Values estimated by a neural network for materials that may not exist (not first-principles results)

1. La₄Mg₂Zn₉Pd₃ in I4/m, tetragonal: ML-r2SCAN SOC-corrected formation energy -0.5 eV/atom